formula; space group; functional; remark; estimated least direct gap [eV]
Ba20Ru11TiO48; Pm; ML-HSE06; -; 1.57
AgTaO4; P2/c; ML-r2SCAN; -; 0.84
CsTlGaI5; P4/mmm; ML-r2SCAN+rVV10; -; 2.40
CuMg2F6; C2/m; ML-r2SCAN+U; -; 2.62
CuCa(SeO3)2; P21/c; ML-r2SCAN+U; -; 2.28
CsDySeS; R3m; ML-HSE06; 4f levels left out; 3.43
Fr2LiTiF6; P4/m; ML-HSE06; -; 3.46
AlS2; P-4m2; ML-r2SCAN+rVV10; -; 1.28
Rb2Cu2TeS; Immm; ML-r2SCAN; -; 1.58
RbBe2GaF8; R-3m; ML-r2SCAN; -; 7.56
Cd5SeS4; Cm; ML-HSE06; -; 1.95
C16H12; P6_122; ML-HSE06; -; 4.22